Estimates for ideal, clean interfaces

ML-r2SCAN+rVV10 run on P41212 SiO2(001) on P-3m1 CaZn2As2(0001) finished: work of separation = 1.13 J/m²
ML-r2SCAN+rVV10 run on monoclinic Pd5B2(100)/tetragonal tantalum dioxide (101) finished: work of separation = 2.66 J/m²
ML-r2SCAN+rVV10 run on monoclinic yttrium niobate (010)/cubic beryllium selenide (100) finished: work of separation = 1.77 J/m²
ML-r2SCAN+rVV10 run on monoclinic yttrium tantalate (001)/orthorhombic strontium zirconate (010) finished: work of separation = 1.32 J/m²
ML-r2SCAN+rVV10 run on A15 trichromium silicide (100)/face-centered cubic nickel(100) finished: work of separation = 4.77 J/m²
ML-r2SCAN+rVV10 run on Fm-3m Pb(111) on Pnnm Ti2Se(010) finished: work of separation = 1.86 J/m²
ML-r2SCAN+rVV10 run on rhombohedral arsenic(0001)/rhombohedral ZnPdF6(0001) (remark: this method failed a lab check: work of separation) finished: work of separation = 0.86 J/m²
ML-r2SCAN+rVV10 run on orthorhombic hafnium disilicide (001)/cubic lanthanum(110) finished: work of separation = 2.59 J/m²